According to ML-r²SCAN, Ca6Pt5 intermetallic [C2/m] has a product of resistivity and electron mean free path along the least favourable axis of 39.2 ×10⁻¹⁶ Ω m².
According to ML-r²SCAN, calcium silver silicide (Ca6Ag5Si) [Cmmm] has a product of resistivity and electron mean free path along the least favourable axis of 23.9 ×10⁻¹⁶ Ω m².